Estimates, from a fitted model

For each compound: ML-estimated energy of formation [eV/atom]; ML-estimated volume per atom [Å³]
gallium(I) bromide (GaBr) | -0.72 28
CoCl2O6 | -0.32 14.0
AlZn4 | -0.06 15.4
AsBrO | -0.9 23
Li2VCu | 0.07 14.4
Bi2S3O9 [P21/c] | -1.3 14.6
TbB2Ir | -0.76 12.8
KB15 | -0.12 8.5
CMo | -0.19 10.3
Au2.76WTe0.24 [P63/mmc] | 0.18 17.0
Dy4Nb2O11 | -3.6 12.8
iron monoantimonide (FeSb) | -0.08 17.7
GaBMo | -0.36 11.9
EuOF | -3.8 13.8
SI4 | 0.08 40
NbPt [Cmcm] | -0.62 15.9
BiCuO2 | -1.0 16.1
Mg8N | -0.22 19.8
VHO3 [C2/c] | -1.9 11.2
Ti2Nb [P63/mmc] | -0.03 17.6
CdSeS4 | -0.26 24
RbTaSb2 [I-42d] | -0.21 37
CsPrF4 | -3.9 18.4
CaAlSiO4I | -3.0 15.1
Cu3GeSe4 | -0.28 21
CeSiS4 | -1.6 23
Li2Ge | -0.35 15.5
Co2MnSb | -0.16 13.6
CaHgO2 [R-3m] | -2.0 16.7
LiPdAlF6 | -3.0 11.1
FeBi3I9Br2 | -0.44 39
B2PbO4 | -2.3 11.6